Surrogate-model predictions for real and hypothetical materials:

With ML-r2SCAN+rVV10, we obtain for the interface between Ti (0001) and Sn-terminated Ti2SnC (0001) (211 MAX structure) (remark: this method failed a lab check) a work of separation of 3.61 J/m2.